Machine-learning estimates for known or invented materials:

Formula	Theory	Remark	Young's modulus [GPa]
silicon hafnium oxynitride glass (Hf/(Si+Hf) = 0.25, N/(N+O) = 0.63)	ML-r²SCAN+rVV10	a learned potential made the glass	169
amorphous In9Sb5Se86	ML-r²SCAN+rVV10	a learned potential made the glass	16.2
Al0.74H0.26 glass (1.947 g/cm3)	ML-r²SCAN+rVV10	a learned potential made the glass	75
Ga0.68Al0.19Zn0.13O1.43 glass	ML-r²SCAN+rVV10	a learned potential made the glass	116
amorphous Si63Hf37 oxynitride with 26% N	ML-r²SCAN+rVV10	a learned potential made the glass	118
amorphous Ge12Se48Te40	ML-r²SCAN+rVV10	a learned potential made the glass	16.3
silicon aluminum calcium oxynitride glass (Al/(Si+Al+Ca) = 0.27, Ca/(Si+Al+Ca) = 0.11, N/(N+O) = 0.2)	ML-r²SCAN+rVV10	a learned potential made the glass	108
Si0.35Hf0.34Nb0.31O2.16 glass	ML-r²SCAN+rVV10	a learned potential made the glass	79
As0.57Se0.24Ga0.12Sb0.07 glass	ML-r²SCAN+rVV10	a learned potential made the glass	30.9
amorphous Si70Ti17Sr13 oxide	ML-r²SCAN+rVV10	a learned potential made the glass	64
silicon-carbon-nitrogen-hydrogen glass (30 at.% Si, 10 at.% C, 5 at.% N and 55 at.% H, 2.214 g/cm3)	ML-r²SCAN+rVV10	a learned potential made the glass	100
silicon sodium oxynitride glass (Na/(Si+Na) = 0.25, N/(N+O) = 0.53)	ML-r²SCAN+rVV10	a learned potential made the glass	119